# Properties predicted by machine learning for possibly hypothetical materials

ML-r²SCAN gives K1 Mn1 Na1 Se2 in I-4m2 an effective mass of holes in the c direction of 1.60 mₑ.

ML-r2SCAN+U predicts that Ba1 Fe1 O6 Se1 in P312 has an effective mass of holes in the c direction of 6.0 mₑ.

ML-r2SCAN+rVV10 predicts that Hf3 O24 U2 W4 in Cmce has an effective mass of holes in the c direction of 7.8 mₑ.

ML-r²SCAN gives Ac2TiN2O2 in I4/mmm an effective mass of holes in the c direction of 2.88 mₑ.

ML-r²SCAN gives La2 O6 Ra1 Sn1 in R3 an effective mass of holes in the c direction of 4.6 mₑ.

ML-r2SCAN+rVV10 gives H5 N5 O1 Si1 in Fdd2 an effective mass of holes in the c direction of 5.8 mₑ.

ML-r2SCAN+rVV10 gives Hg1 I2 Li2 Se1 in P21/c an effective mass of holes in the c direction of 2.24 mₑ.

ML-r2SCAN+rVV10 predicts that N4H8Br4O2Te in Cmcm has an effective mass of holes in the c direction of 0.68 mₑ.

ML-r²SCAN predicts that Ag1 Al1 Cd2 S4 in Pmn21 has an effective mass of holes in the c direction of 2.11 mₑ.

ML-r2SCAN+rVV10 gives MgZn4Te3SeS in Cmc21 an effective mass of holes in the c direction of 1.47 mₑ.

ML-r2SCAN+rVV10 gives Al1 Mo1 Na4 Se6 in C2 an effective mass of holes in the c direction of 2.79 mₑ.

ML-r2SCAN+rVV10 predicts that Bi1 P1 S5 Sr2 in Cmc21 has an effective mass of holes in the c direction of 0.77 mₑ.

ML-r²SCAN predicts that F5 Na1 Ti1 in Imma has an effective mass of holes in the c direction of 7.0 mₑ.

ML-r2SCAN+U predicts that F14 K2 Li1 Mn4 Tl1 in P21/c has an effective mass of holes in the c direction of 13.4 mₑ.

ML-r²SCAN predicts that B1 Br1 Cu1 H4 O4 in P4/n has an effective mass of holes in the c direction of 3.0 mₑ.

ML-r²SCAN predicts that Br1 Mo1 O4 Pr1 in P21/c has an effective mass of holes in the c direction of 0.45 mₑ.